Estimated by a model fitted to DFT

{"compound": "InGaZnO4", "space_group": "P2/m", "system": "single Hf atom replacing In with one Li atom in an interstitial position as its nearest neighbour, an ordered alloy", "method": "ML-HSE06", "pair binding energy (Hf_In(+1) + Li_i(+1) → Hf_In–Li_i(+2)) [eV]": -0.23}
{"compound": "germanium", "system": "Zn_Ge-Cr_i complex", "method": "estimated HSE06", "binding energy, neutral complex from neutral partners [eV]": 2.3}
{"compound": "alpha-Al2O3", "space_group": "R-3c", "system": "La on Al's site next to interstitial C", "method": "estimated HSE06", "binding energy of the complex formed via La_Al(0) + C_i(+1) → La_Al–C_i(+1) [eV]": 0.48}
{"compound": "4H-SiC", "system": "Ga on the Si sublattice immediately neighbouring an interstitial Be atom", "method": "ML-predicted HSE06", "neutral complex dissociation energy [eV]": 2.31}
{"compound": "cubic Y2O3", "space_group": "Ia-3", "system": "In on Y's site next to interstitial vanadium (V, which isn't a vacancy)", "method": "estimated HSE06 hybrid DFT", "binding energy of the complex (neutral pair from neutral constituents, isolated defects minus complex) [eV]": 0.57}
{"compound": "fluorite CaF2", "system": "nearest-neighbor pair of a missing fluorine atom and yttrium in place of one calcium atom", "method": "surrogate HSE06", "binding energy (positive if they attract) (Y_Ca(+1) + v_F(+1) → Y_Ca–v_F(+2)) [eV]": -0.63}
{"compound": "orthorhombic Si2N2O", "system": "substitutional Fe on the Si site paired with As substituting for N at nearest-neighbour distance", "method": "ML-estimated HSE06", "binding energy (positive if they attract) (Fermi level at mid-gap) [eV]": 0.41}
{"compound": "zinc-blende ZnTe", "system": "P substituting for Te next to a Li_i interstitial", "method": "ML-HSE06", "binding energy (positive if they attract) (between neutral defects) [eV]": 2.76}
{"compound": "monoclinic ZrO2", "system": "nearest-neighbor pair of silicon substituting for zirconium and substitutional beryllium on the zirconium sublattice", "method": "ML-predicted HSE06", "reaction energy gain for Be_Zr(-2) + Si_Zr(-2) → Be_Zr–Si_Zr(-4) [eV]": 0}
{"compound": "wurtzite GaN", "system": "nearest-neighbor pair of an Y atom occupying a Ga site and O in place of one N atom", "method": "ML-estimated HSE06", "binding energy of the +1 complex [eV]": 0.45}
{"compound": "bixbyite In2O3", "system": "Ni_In substitutional defect directly beside the S_O substitutional defect", "method": "surrogate HSE06", "Fermi-level-dependent binding energy at mid-gap [eV]": 1.93}
{"compound": "h-BN", "space_group": "P63/mmc", "system": "Mn atom occupying a B site next to a F atom at an interstitial site", "method": "ML-estimated HSE06", "charge-conserving binding energy for Mn_B(0) + F_i(-1) → Mn_B–F_i(-1) [eV]": 1.52}